Rough figures, taken from calculations and perturbed at random.

System: Zr migration by the vacancy mechanism in Cu (Fm-3m, fcc, on Cu's site, paired with a vacancy of Cu); functional: approximate r2SCAN meta-GGA; top of the highest hop in which the guest moves: 0.41 eV.
The entry for diffusion of cobalt-site gallium via cobalt vacancies in fluorite-type cobalt disilicide (Fm-3m, No. 225) records the approximate r2SCAN meta-GGA top of the highest hop in which the guest moves as about 3.29 eV.
Estimated top of the highest hop in which the guest moves for diffusion of silicon-site germanium via silicon vacancies in diamond-cubic elemental silicon (Fd-3m, No. 227, neutral charge state) (approximate HSE06 hybrid DFT): 0.74 eV.
The value we adopt for the approximate HSE06 hybrid DFT top of the highest hop in which the guest moves of diffusion of germanium-site strontium via germanium vacancies in rutile germanium oxide (P4<sub>2</sub>/mnm, No. 136, 6- charge state) (remark: The guest and the vacancy have formal charges of one sign, so they may repel, and be kept together only by the definition) is 1.8 eV.
The top of the highest hop in which the guest moves for diffusion of titanium-site copper via titanium vacancies in hcp titanium (P6<sub>3</sub>/mmc, No. 194), according to approximate r2SCAN meta-GGA, is 1.07 eV.
The top of the highest hop in which the guest moves that approximate r2SCAN meta-GGA assigns to diffusion of aluminum-site boron via aluminum vacancies in wurtzite aluminium nitride (P6<sub>3</sub>mc, No. 186, 3- charge state) is 1.21 eV.
Applied to In migration by the vacancy mechanism in Cu (Fm-3m, fcc, on Cu's site, paired with a vacancy of Cu), approximate r2SCAN meta-GGA gives the top of the highest hop in which the guest moves as about 0.52 eV.
According to approximate r2SCAN meta-GGA, the top of the highest hop in which the guest moves for F migration by the vacancy mechanism in TiO2 (I41/amd, anatase, on O's site, paired with a vacancy of O, charge +3) (remark: The guest and the vacancy have formal charges of one sign, so they may repel, and be kept together only by the definition; The lowest form's or the saddle's largest moves, in the smaller cell and then in HSE06, add up to over 0.8 Å, so HSE06's value is less sure) equals about 0.6 eV.
Approximate HSE06 hybrid DFT predicts the top of the highest hop in which the guest moves for diffusion of zirconium-site strontium via zirconium vacancies in monoclinic zirconium oxide (P2<sub>1</sub>/c, No. 14, 6- charge state) (remark: The guest and the vacancy have formal charges of one sign, so they may repel, and be kept together only by the definition) to be about 1.66 eV.
The short answer is that the approximate r2SCAN meta-GGA top of the highest hop in which the guest moves for diffusion of oxygen-site chlorine via oxygen vacancies in rhombohedral lanthanum aluminum oxide (R-3c, No. 167, 3+ charge state) (remark: The guest and the vacancy have formal charges of one sign, so they may repel, and be kept together only by the definition) is 0.70 eV.
Method: approximate r2SCAN meta-GGA; property: top of the highest hop in which the guest moves; structure: diffusion of gallium-site magnesium via gallium vacancies in wurtzite gallium(III) nitride (P6<sub>3</sub>mc, No. 186, 4- charge state) (remark: The guest and the vacancy have formal charges of one sign, so they may repel, and be kept together only by the definition); value: about 1.78 eV.
Entry for diffusion of aluminum-site magnesium via aluminum vacancies in zinc-blende aluminium arsenide (F-43m, No. 216, 4- charge state) (remark: The guest and the vacancy have formal charges of one sign, so they may repel, and be kept together only by the definition; In r2SCAN a form with the empty site further from the guest, or the host further rearranged, lies up to 0.3 eV below the lowest compact form; The r2SCAN search in 216 sites also met a path whose top is at only about 1.5 eV): approximate r2SCAN meta-GGA top of the highest hop in which the guest moves = 0.93 eV.
When diffusion of tantalum-site cobalt via tantalum vacancies in rock-salt tantalum monocarbide (Fm-3m, No. 225) (remark: The search reached its limit of time before it had tried every likely hop, so a lower path is likelier than usual; The lowest form has the vacancy as far from the guest as the definition allows, so they may repel, and be kept together only by the definition) is treated with approximate r2SCAN meta-GGA, the top of the highest hop in which the guest moves is 0.65 eV.
